# ML estimates for real and hypothetical materials (not calculations)

Compound & Functional & Remark & Energy of formation [eV/atom] \\
\hline
amorphous C61Si39 at 2.986 g/cm³ & ML-r2SCAN+rVV10 & a learned potential made the glass & 0.36 \\
amorphous Mo71Zn18Cr11 & ML-r2SCAN & a learned potential made the glass & 0.33 \\
amorphous Nb64Si19Ti17 oxide & ML-r2SCAN+rVV10 & a learned potential made the glass & -2.93 \\
a-La$_2$O$_3$-WO$_3$-TiO$_2$-Nb$_2$O$_5$ (31.2 mol% TiO$_2$, 20.8 mol% La$_2$O$_3$ and 9.1 mol% Nb$_2$O$_5$, balance WO$_3$) & ML-r2SCAN+rVV10 & a learned potential made the glass & -3.04 \\
a-Zn$_{0.51}$In$_{0.29}$Sn$_{0.2}$O$_{1.345}$ & ML-r2SCAN+rVV10 & a learned potential made the glass & -1.67 \\
a-ZnO-Na$_2$O-In$_2$O$_3$-GeO$_2$ (22.5 mol% Na$_2$O, 14.6 mol% GeO$_2$ and 9.9 mol% In$_2$O$_3$, balance ZnO) & ML-r2SCAN+rVV10 & a learned potential made the glass & -1.72 \\
a-Al$_2$O$_3$-ZrO$_2$-HfO$_2$ (40 mol% ZrO$_2$ and 17.1 mol% HfO$_2$, balance Al$_2$O$_3$) & ML-r2SCAN+rVV10 & a learned potential made the glass & -3.42 \\
amorphous In39Ga27Hf17As17 oxide & ML-r2SCAN+rVV10 & a learned potential made the glass & -2.19 \\
a-Se$_{63}$Si$_{22}$S$_{10}$Ge$_5$ & ML-r2SCAN+rVV10 & a learned potential made the glass & -0.32 \\
a-Ta$_2$O$_5$-La$_2$O$_3$-Sc$_2$O$_3$-TiO$_2$ (22.2 mol% La$_2$O$_3$, 14.8 mol% TiO$_2$ and 13 mol% Sc$_2$O$_3$, balance Ta$_2$O$_5$) & ML-r2SCAN+rVV10 & a learned potential made the glass & -3.37 \\
amorphous SnO$_2$/Bi$_2$O$_3$-doped ZnO (15.4 mol% SnO$_2$ and 2.6 mol% Bi$_2$O$_3$) & ML-r2SCAN+rVV10 & a learned potential made the glass & -1.59 \\
amorphous Zn57Ga35W8 oxide & ML-r2SCAN+rVV10 & a learned potential made the glass & -1.82 \\
a-Ge$_{71}$Te$_{20}$S$_9$ & ML-r2SCAN+rVV10 & a learned potential made the glass & 0.11 \\
amorphous Ge50Sb18Te22Se10 & ML-r2SCAN+rVV10 & a learned potential made the glass & 0.07 \\
amorphous As28Ge27S45 & ML-r2SCAN+rVV10 & a learned potential made the glass & -0.13 \\
amorphous Y$_2$O$_3$/B$_2$O$_3$-doped SiO$_2$ (8.6 mol% Y$_2$O$_3$ and 6.3 mol% B$_2$O$_3$) & ML-r2SCAN+rVV10 & a learned potential made the glass & -3.04 \\
amorphous Si45Al36Hf19 oxynitride with 35% N & ML-r2SCAN+rVV10 & a learned potential made the glass & -2.46 \\
a-As$_{39}$Fe$_{33}$Te$_{28}$ & ML-r2SCAN+rVV10 & a learned potential made the glass & 0.01 \\
a-Se$_{68}$Sb$_{24}$Ba$_8$ & ML-r2SCAN+rVV10 & a learned potential made the glass & -0.28 \\
a-Ta$_2$O$_5$-TiO$_2$-Bi$_2$O$_3$ (32.4 mol% Ta$_2$O$_5$ and 14.7 mol% Bi$_2$O$_3$, balance TiO$_2$) & ML-r2SCAN+rVV10 & a learned potential made the glass & -2.87 \\
a-HfO$_2$-WO$_3$-ZnO (25 mol% WO$_3$ and 22 mol% ZnO, balance HfO$_2$) & ML-r2SCAN+rVV10 & a learned potential made the glass & -2.92 \\
amorphous B60In40 oxide & ML-r2SCAN+rVV10 & a learned potential made the glass & -2.25 \\
amorphous W44La30Si19P7 & ML-r2SCAN & a learned potential made the glass & -0.11 \\
amorphous Ta$_2$O$_5$/HfO$_2$-doped ZrO$_2$ (17 mol% Ta$_2$O$_5$ and 3.5 mol% HfO$_2$) & ML-r2SCAN+rVV10 & a learned potential made the glass & -3.47 \\